These calculated values have been blurred a little, so none is exact.

Next is platinum interstitial migration in rhombohedral TaLiO3 (R3c, rhombohedral, rhombohedral, 2+ charge state), where approximate hybrid DFT (HSE06) puts the migration energy (E_m) for three-dimensional transport at 1.17 eV.
Turning to zirconium interstitial migration in orthorhombic Si2N2O (Cmc21, orthorhombic, orthorhombic, 2+ charge state, unpaired electrons: 2), the approximate DFT (r2SCAN) migration energy along [0 0 1] amounts to 1.36 eV.
If you need the migration barrier in the (0 0 1) plane for molybdenum interstitial migration in hexagonal SiC (P63mc, hexagonal, 4H, neutral charge state) (remark: The lowest form's or the saddle's largest moves, in the smaller cell and then in HSE06, add up to over 0.8 Å, so HSE06's value is less sure; If the spin changes on the way, to 2 unpaired electrons, the barrier in r2SCAN could be as low as 3.34 eV), approximate hybrid DFT (HSE06) gives 3.84 eV.
The approximate DFT (r2SCAN) functional places the migration energy (E_m) for three-dimensional transport for vacancy-assisted diffusion of substitutional manganese on tantalum sites in cubic Ta (Im-3m, cubic, bcc) at 1.4 eV.
At the approximate DFT (r2SCAN) level, the migration energy (E_m) for three-dimensional transport for silicon interstitial migration in ZnTe (2+ charge state) is about 1.09 eV.
Next is boron interstitial migration in cubic Y2O3 (Ia-3, cubic, bixbyite, 3+ charge state), where approximate hybrid DFT (HSE06) puts the migration energy (E_m) for three-dimensional transport at 2.6 eV.
Entry for Si migration by the vacancy mechanism in ZrO2 (P21/c, monoclinic, on Zr's site, paired with a vacancy of Zr, charge -4): approximate DFT (r2SCAN) migration barrier in the (0 1 -1) plane = 4.57 eV.
The predicted migration energy (E_m) for three-dimensional transport for Ti migration by the interstitial mechanism in Sc2O3 (Ia-3, bixbyite, charge +2, unpaired electrons: 2), using approximate hybrid DFT (HSE06), is 1.82 eV.
With the approximate DFT (r2SCAN) functional, the migration barrier in the (0 0 1) plane for P migration by the vacancy mechanism in AlN (P63mc, wurtzite, on N's site, paired with a vacancy of N, charge +1) works out to 4.7 eV.
What does approximate DFT (r2SCAN) give for the migration energy (E_m) for three-dimensional transport of antimony interstitial migration in GaAs (1+ charge state)? 1.39 eV.
Based on approximate DFT (r2SCAN), the migration energy (E_m) for three-dimensional transport for vacancy-assisted diffusion of substitutional yttrium on tin sites in tetragonal SnO2 (P42/mnm, tetragonal, rutile, 5- charge state) (remark: r2SCAN's barrier changed by -0.40 eV from the smaller supercell to the larger, so it may not be converged in the cell's size; The guest and the vacancy have formal charges of one sign, so they may repel, and be kept together only by the definition) is estimated at about 2.26 eV.
In approximate DFT (r2SCAN), the migration energy (E_m) for three-dimensional transport associated with vacancy-assisted diffusion of substitutional carbon on oxygen sites in MgO (neutral charge state, unpaired electrons: 2) (remark: If the spin changes on the way, to 0 unpaired electrons, the barrier in r2SCAN could be as low as 3.45 eV; If the spin changes on the way, to 0 unpaired electrons, the barrier in HSE06 could be as low as 3.22 eV) is about 3.73 eV.
If approximate hybrid DFT (HSE06) is used for antimony interstitial migration in GaP (1- charge state), the resulting migration energy (E_m) for three-dimensional transport is 1.78 eV.
If you need the migration barrier in the (0 0 1) plane for P migration by the interstitial mechanism in GaN (P63mc, wurtzite, charge -1) (remark: In r2SCAN a form with the displaced host atom further from the guest, or the host further rearranged, lies up to 0.5 eV below the lowest compact form), approximate DFT (r2SCAN) gives about 1.77 eV.
Entry for vacancy-assisted diffusion of substitutional nitrogen on oxygen sites in hexagonal BeO (P63mc, hexagonal, wurtzite, 1+ charge state): approximate DFT (r2SCAN) migration barrier in the (0 0 1) plane = about 3.31 eV.
The approximate hybrid DFT (HSE06) result for the migration energy (E_m) for three-dimensional transport of Cl migration by the vacancy mechanism in ZrSiO4 (I41/amd, zircon-type, on O's site, paired with a vacancy of O, charge +3) is about 3.0 eV.
The value we adopt for the approximate DFT (r2SCAN) migration barrier in the (0 0 1) plane of germanium interstitial migration in GaN (4+ charge state) (remark: In r2SCAN a form with the displaced host atom further from the guest, or the host further rearranged, lies up to 0.5 eV below the lowest compact form) is about 1.95 eV.
At the approximate DFT (r2SCAN) level, the migration energy (E_m) for three-dimensional transport for Mg migration by the vacancy mechanism in CaF2 (Fm-3m, fluorite-type, on Ca's site, paired with a vacancy of Ca, charge -2) is 1.6 eV.
